# Learned estimates of DFT results for materials that may not exist (not calculations)

ML-DFT-HSE06 run on monoclinic Pb₂ZrO₅ (P2₁) finished: predicted electronic band gap Eg with SOC included = 2.16 eV
ML-DFT-r2SCAN run on CaW2Ru3 (P4/mmm) finished: predicted electronic band gap Eg with SOC included = 0.00 eV